Calculated results with some random noise added

monoclinic Ga<sub>2</sub>O<sub>3</sub>, substitutional Fe on the Ga site adjacent to substitutional In on the Ga site by approximate hybrid DFT (HSE06) → binding energy (positive if they attract) (Fermi level at the host's own trapped hole's level) 0.09 eV
ferroelectric orthorhombic HfO<sub>2</sub>, substitutional Ti on the Hf site adjacent to a Hf vacancy by approximate hybrid DFT (HSE06) (remark: the host may rearrange around Ti_Hf–v_Hf(0); Ti_Hf–v_Hf can rearrange into a lower defect; v_Hf(0) can rearrange into a lower defect; the host may rearrange around v_Hf(0); v_Hf can rearrange into a lower defect) → binding energy (positive if they attract) (Ti_Hf(0) + v_Hf(0) → Ti_Hf–v_Hf(0)) 0.5 eV